Estimates, from a fitted model

# ML-estimated formation enthalpy [eV/atom]; ML-estimated atomic volume [Å³]; ML-estimated melting point [K]; ML-estimated Debye temperature [kelvins]
TbGaO3, -3.12 11.34 2063 510
CoIr7, 0.02 13.84 2308 400
Sr2AlH7, -0.45 11.60 1075 450
AgI2F7, -1.31 17.07 444 160
NbPd2, -0.37 15.30 1915 350
Gd0.8Y0.2CoO2.968, -2.63 10.63 1999 500
BaCe0.95In0.05O2.975, -3.48 16.83 2161 360
Rb2Cu5Cl12, -1.10 24.1 618 170
TiGeO4, -2.60 10.06 1575 680
HfAl0.3Zn2.7, -0.32 16.24 1397 310
Li3EuP2O8, -2.88 10.87 1341 500
NiAs3, -0.19 17.59 1014 330
NaReS4 (I4_1/a, no. 88), -0.57 23.0 794 190
ScI3, -1.40 38.3 1009 130
Ga3BiI3Br9, -0.86 35.6 528 120
Rb4Na2Nd2HCl13, -2.29 29.2 852 190
Rb2TiF6, -3.44 16.41 849 250
EuLa2O4, -3.59 16.60 2165 330
Ba0.4Sr0.6Ge3, -0.42 24.0 1030 260
Er2Be17, -0.20 10.11 1990 800
Dy2Se3, -2.10 25.4 1923 230
Eu6S23, -1.15 23.0 1005 230
Al6Fe5Se2S12, -1.01 18.88 1436 330
Al6S, -0.25 19.07 1087 460